Machine-learned estimates follow: all values approximate what the named method would give, and none is a calculation or measurement. Some random noise has been added.

When the Ni_Si–Au_i pair in silicon-I is treated with surrogate HSE06, the Eb for neutral defects (isolated defects minus complex) is 2.3 eV.
What does surrogate r2SCAN+rVV10 give for the relaxed adhesion energy (work per area to split the interface, minimized over which surface keeps the impurity) of Pd (001) on B-ended Mo2B (001) with silicon at an areal density of 13.1 nm^-2 where the two meet (remark: this method has passed no lab check, and failed one on pairs that react)? 3.63 J/m².
Applied to C on As's site next to Mg on Ga's site in CuAu-I ordered InGaAs2 (P-4m2, an ordered alloy), surrogate HSE06 gives the binding energy E_b (energy released on pairing) for neutral defects as about 0.5 eV.
With the surrogate r2SCAN functional, the interfacial segregation energy for one vanadium atom in an interstitial position at the interface of Ge (100) with an overlayer of Ho0.7Si0.3O1.41N0.16 (remark: an idealized interface; a learned potential made the glass) works out to -6.9 eV.
Surrogate HSE06 predicts the binding energy (cost of moving the two defects far apart, all species neutral) for ML MoS2 with an adsorbed iron atom sitting right next to an added vanadium atom on top of the layer to be 2.0 eV.
According to surrogate r2SCAN, the segregation energy (dopant energy at the best interface site minus that inside the semiconductor) for the Cr_i defect at the interface of Si (100) with an overlayer of PdGe (MnP type) (remark: an idealized interface) equals -1.49 eV.
For reference, the surrogate HSE06 total neutral-cluster binding energy for a dopant-vacancy complex of composition N3BV in diamond cubic Si (Fd-3m) is about 8.5 eV.
For the C_As–P_Ga complex in GaAs, the binding energy (positive if they attract) (between neutral defects) expected from surrogate HSE06 is about 1.1 eV.
Evaluating the incremental binding energy (separate cluster and interstitial minus the combined complex, all neutral) for one zirconium atom in an interstitial position held at the BiV cluster in diamond cubic Si (Fd-3m, no. 227) with surrogate HSE06 gives 2.9 eV.
Our surrogate r2SCAN estimate of the segregation energy (final minus initial energy as the dopant leaves the semiconductor interior for the best interface site) for arsenic on a host lattice site sitting between the Na film and the Si (110) surface (remark: an idealized interface) is -1.41 eV.
Surrogate r2SCAN puts the relaxed separation work for an overlayer of Fe (110) on Pt-ended PtCoO2 (0001) with nitrogen at a coverage of 0.17 ML at the buried interface (remark: not checked against measurements) at 4.7 J/m².
